Calculated results with some random noise added

approximate HSE06 hybrid DFT run on ferroelectric orthorhombic HfO2, substitutional La on the Hf site neighboring substitutional Ta on the Hf site (La_{Hf}–Ta_{Hf}) (remark: the host may rearrange around La_Hf–Ta_Hf(+2)) finished: E(2+/+) - E_VBM = -0.13 eV
approximate HSE06 hybrid DFT run on corundum (Al2O3), substitutional Ca on the Al site neighboring substitutional Ca on the Al site (Ca_{Al}–Ca_{Al}) finished: E(-/2-) - E_VBM = 1.63 eV
approximate HSE06 hybrid DFT run on 4H-SiC (P63mc, No. 186), substitutional N on the C site neighboring substitutional Sc on the Si site (N_{C}–Sc_{Si}) (remark: at or just beyond a band edge in HSE06) finished: E(+/0) - E_VBM = 0.03 eV